A fitted model's guesses for possibly hypothetical materials (not simulated directly).

Task: estimate the ML-DFT-r2SCAN result for Rb3Sb2CrS6 (C2/m).
Answer: formation energy from the elements -0.94 eV atom⁻¹

Task: estimate the ML-DFT-r2SCAN result for La4Y6Al10C15 (R3m).
Answer: predicted VBM–CBM gap 0.00 eV

Task: estimate the ML-DFT-PBEsol result for Ti3MoN (Pm-3m).
Answer: B0 201 GPa

Q: What does ML-DFT-HSE06 give for InSi2BiSb2 (P-4m2)?
A: The predicted VBM–CBM gap is 0.00 eV.